Estimates, from a fitted model

Columns: ML-estimated band gap [electron volts]; ML-estimated volume modulus [GPa]
Si0.89V0.11O2 = 3.67, 62
TlCeMgSe3 = 1.88, 36.8
Cu3As0.77Sb0.23S4 [I-42m] = 1.16, 79
Ca3Ta2CdO9 = 4.36, 143
Ba0.05Sr0.95TbO3 = 4.55, 125
Ag2ZrF2(SO3)2 = 3.53, 37.2
Tl3Ta0.04Nb0.96S4 = 2.15, 23.5
CeIn3Te6 = 0.67, 31.6
Sn0.4Si0.6Se2 = 1.96, 21.3
Mg0.1Ni0.9O = 3.86, 190
Sr2NdReO6 = 0.83, 141
Ga2Se0.71Te2.29 = 1.24, 35.1
Cd2FeSbSe5 = 1.02, 37.7
Sc0.94Fe0.06H3 = 2.01, 79
I0.01Bi0.99Br3 = 2.53, 12.8
Ga0.8In0.2P = 2.24, 82
Gd9In4B3Te9O15 = 1.80, 57
C10BrNCl4 [P2_1/c, monoclinic] = 2.26, 11.1
AgMg2AlSe4 = 2.87, 55
RbGdMo2O8 = 3.87, 51
CSN = 3.67, 8.4
HgGaFe4S8 = 0.67, 69
BiB2.94Li0.06O6 = 4.37, 38.6
SmAsSe4 = 1.37, 38.1